Task: estimate the ML-r2SCAN+rVV10 result for AsCa$_2$MgP (Cmc2$_1$).
Answer: bulk over shear modulus 1.5